Estimates, from a fitted model

For each compound: ML-estimated band gap [eV]; ML-estimated Debye temperature [K]
Ca0.15Sr1.85NiWO6 = 3.16 430
AgNdSe4Si = 2.22 210
BiBrCoO2 [I4/mmm] = 2.37 200
BaO6Ru2 = 0.39 310
AgAsSe0.95O0.05 = 0.81 160
Ti0.95Ru0.05O2 = 2.99 710
CdO6Pb2Pd3 = 1.03 250
CuS7SiTb3 = 2.51 310
MnO6RuTb2 = 0.80 400
Ag2Eu3Ge2Te8 = 1.08 150
Ir3V8O8 = 0.41 430
Na2ZnGe1.96Sn0.04S6 = 2.96 250
MnSb2Se6 = 0.82 180
Mg0.93Zn1.8198Cu0.2022Ga0.048O3 = 3.25 470
Zn0.95Mo0.05S = 3.23 330
YCr0.96Fe0.04O4 = 1.51 470
Br2Cs2H4Zr = 3.73 170
Rb3Li3.25Na0.75B7O14 = 6.19 390
B0.1Bi0.9ClO = 3.29 200
AuPrS3 = 1.66 230
BiCd2Se6V [Cmc21] = 1.06 170
Sm4Se3O3.96S0.04 = 1.87 280
Li2Te2 = 1.10 190
Co0.6Zn0.4SiN2 = 3.01 690
CdNa2PtS6Si = 2.16 230
CaSb2SrZn = 0.62 230
H2N4NiSi2 = 3.52 640
Cs2Fe2.25Co0.75Se4 = 1.06 170
Cs3Ce0.96Pr0.04Cl6 = 3.41 140
Fe0.33MoSe1.7S0.3 = 0.45 280
Hg3S2Te = 0.47 150
Sb1.94As0.06S3 = 1.71 210